LaThC (space group P2/m, no. 10) by ML-r2SCAN => electronic DOS at the Fermi energy 0.78 per eV per atom
Nb2RhPd (space group P4/mmm) by ML-r2SCAN => electronic DOS at the Fermi energy 0.75 per eV per atom
YIr₄Mg (space group F4̄3m, no. 216) by ML-r2SCAN => electronic DOS at the Fermi energy 0.97 per eV per atom
Sr₃BiCu₁₂ (space group P4/mmm, no. 123) by ML-r2SCAN => electronic DOS at the Fermi energy 0.343 per eV per atom
Ta₂V₈NiRhCN₅ (space group P4/mmm, no. 123) by ML-r2SCAN => electronic DOS at the Fermi energy 0.587 per eV per atom
Pa₂RuPt₇ (space group I4₁md, no. 109) by ML-r2SCAN => electronic DOS at the Fermi energy 0.499 per eV per atom
Ca4IrAu2 (space group R-3m) by ML-r2SCAN => electronic DOS at the Fermi energy 0.469 per eV per atom
SrNb5V4O14 (space group C2/m) by ML-r2SCAN+U => electronic DOS at the Fermi energy 0.109 per eV per atom